Approximate values from a learned model for real and hypothetical materials:

According to ML-r²SCAN, H2S5Si2 (P2_1) has an ε_inf of 3.97.
At the ML-HSEsol level, AgIn2S2Sb (I-4m2) (remark: without LO-TO splitting) shows a highest-frequency Γ mode without LO–TO splitting of 291 cm^-1.
At the ML-r2SCAN+rVV10 level, BeSb2Sr2 (Pnma) shows an estimated energy gap of 0.55 eV.
According to ML-r2SCAN with HSE06 band edges, the point defect Ag(S) in Ba3P6PbS16Sb2 (P-1) (remark: further charges may be stable) has a (+1/0) defect level above the top of the valence band of 1.73 eV.
According to ML-r2SCAN+rVV10, Pa-3 MgSe2(100) on P4/nmm BaHI(001) (remark: this method failed a lab check) has an ideal work of separation (W_sep) of 0.27 J/m².
At the ML-r²SCAN level, Ba2LaLiSe (P2_1/m) shows a shear modulus of 8.0 GPa.
At the ML-r2SCAN+rVV10 with HSE06 band edges level, K2SiF6 (111) on ScAlN2 (100) [wurtzite (11-20)] shows a band offset VBM(film) − VBM(substrate) of -6.14 eV.
At the ML-r2SCAN on a learned potential's paths level, Sr migration by the vacancy mechanism in SrAu3Ge (P4/nmm) (path: the easiest) shows a diffusion barrier of 1.43 eV.
According to ML-r²SCAN, Y2LuV4BiO16 (Cm) has an ε(0) of 18.0.
At the ML-r2SCAN+rVV10 level, melt-quenched amorphous Ge-Zr-H (30 at.% Zr and 6 at.% H, balance Ge, density 2.383 g/cm³) (remark: a learned potential made the glass) shows a formation energy E_f of -0.22 eV atom⁻¹.
At the ML-r²SCAN level, Pd2CuHg2 (I4/mmm) shows a formation energy from the elements of -0.12 eV atom⁻¹.
At the ML-r²SCAN level, the (0001) face of Ge6N5Ti4Y10 (P6_3/mcm) shows a surface formation energy of 1.46 J/m².
At the ML-HSEsol level, LaCuO2 (R-3m) shows a formation energy from the elements of -2.46 eV atom⁻¹.
At the ML-HSE06+SOC level, the GaSb0.5As0.5/Al0.875Ga0.125As0.8125Sb0.1875 interface grown on Ge(110) (remark: this method failed a lab check) shows a band offset VBM(first layer) − VBM(second layer) of 0.80 eV.
According to ML-r2SCAN, from the Fermi surface, SrAl5Cd6In2 (Immm) has a mean free-carrier plasma frequency ωpl of 5.26 eV.
According to an ML model of a learned potential, melt-quenched amorphous S-Ga (32 at.% Ga, balance S) has a dens. of 2.93 g cm⁻³.
According to ML-r²SCAN, the (101) face of AgAlS4Sb (Imma) has a work function of 5.31 eV.
According to ML-r²SCAN, magnesium nitride chloride (Mg2NCl) (P-1) has a r2SCAN-calculated ε_inf of 3.81.
At the ML-r²SCAN level, melt-quenched amorphous ZrLaSiBaON (18.4 at.% Zr, 8.4 at.% La, 6.8 at.% Si, 6.4 at.% Ba, 40.8 at.% O and 19.2 at.% N) (remark: a learned potential made the glass) shows a low-frequency dielectric constant of 20.4.
At the ML-r²SCAN level, Cd5Mg2O10Pu (R-3m) (remark: without LO-TO splitting) shows a highest-frequency Γ mode without LO–TO splitting of 632 cm^-1.
At the ML-r²SCAN level, Ga2H3O9Ta3 (P6_3/m) shows an ε(0) of 11.7.
At the ML-r2SCAN+rVV10 level, a Ti (10-11) contact to 1L SnS shows an unrelaxed work of separation W_sep of 4.85 J/m².
According to ML-HSE06, melt-quenched amorphous S-Te-As (12 at.% Te and 10 at.% As, balance S) (remark: a learned potential made the glass) has an estimated band gap excluding tail states of 2.32 eV.
According to ML-r2SCAN+D3, melt-quenched amorphous S-As-Ga (17 at.% As and 5 at.% Ga, balance S) (remark: a learned potential made the glass) has an energy of formation of -0.04 eV atom⁻¹.